Estimated by a model fitted to DFT

We ran estimated HSE06 hybrid DFT on Be at the Hf position adjacent to Cu at the Hf position in monoclinic HfO2 (P21/c) (remark: shallow levels aren't counted) and found that its E_CBM - E(-4/-5) is 1.97 eV.